Estimates from a network trained on simulations for materials that may not exist.

At the ML-r2SCAN meta-GGA level, amorphous Si67Ti33 oxide (remark: a learned potential made the glass) shows a static dielectric constant of 6.50. According to ML-r2SCAN meta-GGA, amorphous Si–Al–B–O–N (21.6 at.% Si, 12.2 at.% Al, 6.9 at.% B, 34.4 at.% O and 24.9 at.% N) (remark: a learned potential made the glass) has a static dielectric constant of 6.71. At the ML-r2SCAN meta-GGA level, amorphous Al–B–Zr–O (31.4 at.% Al, 4.3 at.% B, 3.5 at.% Zr and 60.7 at.% O) (remark: a learned potential made the glass) shows a static dielectric constant of 9.2. According to ML-r2SCAN meta-GGA, amorphous Si78Ca22 oxynitride with 43% N (remark: a learned potential made the glass) has a static dielectric constant of 8.2. At the ML-r2SCAN meta-GGA level, amorphous Al63Mg26P11 oxide (remark: a learned potential made the glass) shows a static dielectric constant of 7.9. At the ML-r2SCAN meta-GGA level, amorphous Al–Si–B–O (25.8 at.% Al, 10.2 at.% Si, 1.9 at.% B and 62 at.% O) (remark: a learned potential made the glass) shows a static dielectric constant of 6.85. At the ML-r2SCAN meta-GGA level, amorphous In51Ge33Al16 oxide (remark: a learned potential made the glass) shows a static dielectric constant of 12.3. At the ML-r2SCAN meta-GGA level, amorphous N40P42H18 at 2.869 g/cm³ (remark: a learned potential made the glass) shows a static dielectric constant of 9.4. According to ML-r2SCAN meta-GGA, amorphous Hf–Ti–Al–O (16.6 at.% Hf, 13.6 at.% Ti, 3.7 at.% Al and 66 at.% O) (remark: a learned potential made the glass) has a static dielectric constant of 21.1. At the ML-r2SCAN meta-GGA level, amorphous Sb90Zn10 oxide (remark: a learned potential made the glass) shows a static dielectric constant of 14.9. At the ML-r2SCAN meta-GGA level, amorphous Zr–La–O (25.2 at.% Zr, 9.8 at.% La and 65 at.% O) (remark: a learned potential made the glass) shows a static dielectric constant of 24.4. According to ML-r2SCAN meta-GGA, amorphous Hf–Si–Al–O–N (20.8 at.% Hf, 13.6 at.% Si, 3.4 at.% Al, 38.5 at.% O and 23.6 at.% N) (remark: a learned potential made the glass) has a static dielectric constant of 14.9. According to ML-r2SCAN meta-GGA, amorphous Ti–Ga–Hf–Nb–O (19.9 at.% Ti, 5.7 at.% Ga, 5.1 at.% Hf, 3 at.% Nb and 66.2 at.% O) (remark: a learned potential made the glass) has a static dielectric constant of 23.9. According to ML-r2SCAN meta-GGA, amorphous Zr–Si–Hf–O (20.3 at.% Zr, 10.3 at.% Si, 2.7 at.% Hf and 66.7 at.% O) (remark: a learned potential made the glass) has a static dielectric constant of 15.2. According to ML-r2SCAN meta-GGA, amorphous Al–Y–O (22.4 at.% Al, 17.6 at.% Y and 60 at.% O) (remark: a learned potential made the glass) has a static dielectric constant of 13.0. According to ML-r2SCAN meta-GGA, amorphous Hf–Al–O–N (23.4 at.% Hf, 17.6 at.% Al, 30.7 at.% O and 28.3 at.% N) (remark: a learned potential made the glass) has a static dielectric constant of 18.1. According to ML-r2SCAN meta-GGA, amorphous As30Ga27S43 (remark: a learned potential made the glass) has a static dielectric constant of 11.9. At the ML-r2SCAN meta-GGA level, amorphous Si–Al–O–N (32.8 at.% Si, 3.6 at.% Al, 48.3 at.% O and 15.2 at.% N) (remark: a learned potential made the glass) shows a static dielectric constant of 5.14. According to ML-r2SCAN meta-GGA, amorphous Zr–Si–Hf–Ti–O (14 at.% Zr, 9.7 at.% Si, 6.7 at.% Hf, 3 at.% Ti and 66.7 at.% O) (remark: a learned potential made the glass) has a static dielectric constant of 14.8. According to ML-r2SCAN meta-GGA, amorphous Sn–In–Si–O (16.5 at.% Sn, 10.9 at.% In, 7.7 at.% Si and 64.9 at.% O) (remark: a learned potential made the glass) has a static dielectric constant of 12.5. According to ML-r2SCAN meta-GGA, amorphous AlGeSiSb (atomic ratio Al:Ge:Si:Sb = 23:41:23:13) (remark: a learned potential made the glass) has a static dielectric constant of 18.6. According to ML-r2SCAN meta-GGA, amorphous Si–Al–B–O (25.8 at.% Si, 6.3 at.% Al, 2.8 at.% B and 65.2 at.% O) (remark: a learned potential made the glass) has a static dielectric constant of 4.16. According to ML-r2SCAN meta-GGA, amorphous La67Nb33 oxide (remark: a learned potential made the glass) has a static dielectric constant of 24.0. At the ML-r2SCAN meta-GGA level, amorphous Si–Y–P–O (18.2 at.% Si, 16.1 at.% Y, 1.4 at.% P and 64.2 at.% O) (remark: a learned potential made the glass) shows a static dielectric constant of 9.8. According to ML-r2SCAN meta-GGA, amorphous Zn53In19Cu17Sr11 oxide (remark: a learned potential made the glass) has a static dielectric constant of 13.5. At the ML-r2SCAN meta-GGA level, amorphous Hf–Si–Y–O (29.5 at.% Hf, 3 at.% Si, 1 at.% Y and 66.5 at.% O) (remark: a learned potential made the glass) shows a static dielectric constant of 17.5. At the ML-r2SCAN meta-GGA level, amorphous Sr74Si26 oxide (remark: a learned potential made the glass) shows a static dielectric constant of 11.8. At the ML-r2SCAN meta-GGA level, amorphous Hf–Zr–B–O (21.4 at.% Hf, 9.2 at.% Zr, 3.4 at.% B and 66.1 at.% O) (remark: a learned potential made the glass) shows a static dielectric constant of 19.2. At the ML-r2SCAN meta-GGA level, amorphous As40Ge42Se18 (remark: a learned potential made the glass) shows a static dielectric constant of 20.2. According to ML-r2SCAN meta-GGA, amorphous B–Sc–O–N (31.9 at.% B, 11.8 at.% Sc, 37.7 at.% O and 18.6 at.% N) (remark: a learned potential made the glass) has a static dielectric constant of 8.4. At the ML-r2SCAN meta-GGA level, amorphous GeSeS (atomic ratio Ge:Se:S = 22:71:7) (remark: a learned potential made the glass) shows a static dielectric constant of 7.44. At the ML-r2SCAN meta-GGA level, amorphous GeTeS (atomic ratio Ge:Te:S = 44:41:15) (remark: a learned potential made the glass) shows a static dielectric constant of 25.0.